Zn<sub>0.8125</sub>Hg<sub>0.1875</sub>Se/Zn<sub>0.1875</sub>Cd<sub>0.8125</sub>S<sub>0.625</sub>Te<sub>0.375</sub> heterojunction, pseudomorphic on GaAs(110) by ML-HSE06+SOC (remark: this method failed a lab check) -> electron barrier from the first layer into the second -0.04 eV